Surrogate-model predictions

Calculations on silicon-site antimony paired with oxygen-site nitrogen in quartz (silica) in P3₂21, #154 with ML-predicted HSE06 hybrid DFT (remark: shallow levels aren't counted) yield an E(0/-2) - E_VBM of 6.3 eV.